These calculated values have been blurred a little, so none is exact.

Turning to ZrPd3 on ZnS(001) (remark: this method failed its lab check), the approximate r²SCAN with HSE06 band edges electron Schottky barrier amounts to 0.47 eV.
The short answer is that the approximate r²SCAN+rVV10 with HSE06 band edges electron Schottky barrier for Cu(111) on YTaO4(010) (M′-fergusonite structure) is about 1.32 eV.
For the interface between MgB2 and 3C-SiC(110) (remark: this method failed its lab check), approximate r²SCAN with HSE06 band edges gives the electron Schottky barrier as about 0.54 eV.
If you need the electron Schottky barrier for ZrNi2Ga on 6H-SiC(0001) (remark: this method failed its lab check), approximate r²SCAN with HSE06 band edges gives about 1.0 eV.
Method: approximate r²SCAN+rVV10 with HSE06 band edges; property: electron Schottky barrier; structure: a NbAu2(11-20) contact to Ca3Ti2O7(100) (remark: this method failed a lab check: a barrier's change between two metals on one substrate); value: about 0.6 eV.
Method: approximate r²SCAN with HSE06 band edges; property: electron Schottky barrier; structure: the interface between YGa2 and SiGe(001) (remark: this method failed its lab check); value: about 0.12 eV.
